Task: estimate the ML-HSE06+SOC result for Al0.9375Ga0.0625Sb/In0.5625Al0.4375As on InP(001) (remark: this method failed a lab check).
Answer: electron barrier from Al0.9375Ga0.0625Sb into In0.5625Al0.4375As -0.46 eV